Machine-learning estimates, not calculations

compound  theory  remark  work of separation W_sep [J/m^2]
P-3m1 Er2O2Se(01-11)/Pnma Ca2Ge(001) interface  ML-estimated r²SCAN+rVV10  -  0.92
C2/m NbAs2(10-1)/P63/mmc Hf3Al3C5(0001) interface  ML-estimated r²SCAN+rVV10  -  2.46
P6/mmm VB2(10-12)/Pm-3m TmAu(110) interface  ML-estimated r²SCAN+rVV10  -  3.19
Pnma Cs2S(100)/Fm-3m PbTe(100) interface  ML-estimated r²SCAN+rVV10  -  0.29
Ni(001) on AlPO4(10−12) (berlinite structure)  ML-estimated r²SCAN+rVV10  this method failed a lab check: a work of adhesion's change between two substrates  1.11
Fm-3m TiN(100)/Pa-3 CuS2(100) interface  ML-estimated r²SCAN+rVV10  -  1.34
I4/mmm In(110) on I4/mcm W5Si3(100)  ML-estimated r²SCAN+rVV10  -  2.25
Pm-3m TiIr3(110)/P42/mnm SnO2(110) interface  ML-estimated r²SCAN+rVV10  this method failed a lab check: work of separation  2.07
Pb(001)–Ti-ended Ti5Si3(10−11) (Mn5Si3 type) interface  ML-estimated r²SCAN+rVV10  this method has passed no lab check, and failed one on pairs that react  1.91
C2/c BiVO4(010)/R-3m B(01-12) interface  ML-estimated r²SCAN+rVV10  -  3.29
P63/mcm Y5Si3(10-10)/I41md NbAs(101) interface  ML-estimated r²SCAN+rVV10  -  2.78
R-3 Ba2BiSbO6(01-12)/Fm-3m PbSe(110) interface  ML-estimated r²SCAN+rVV10  -  0.87
R-3m RbSmSe2(0001) on R-3 NiTiO3(0001)  ML-estimated r²SCAN+rVV10  -  0.74
I4/mmm In(110)/P63/mmc Nb2AlC(10-10) interface  ML-estimated r²SCAN+rVV10  -  1.83
P21/c Co2Al9(001) on Pnnm FeAs2(101)  ML-estimated r²SCAN+rVV10  this method failed a lab check: work of separation  2.81
Fm-3m NdSe(100)/C2/m BaBiO3(10-1) interface  ML-estimated r²SCAN+rVV10  this method failed a lab check: work of separation  2.78